ML-r2SCAN+rVV10 with HSE06 band edges gives Zr(0001) on LaOBr(001) (matlockite structure) a barrier height Φ_Bn of 1.02 eV.
ML-r2SCAN and r2SCAN+rVV10 gives Rb2GeOSeS in C2/m, #12 a static relative permittivity of 6.14.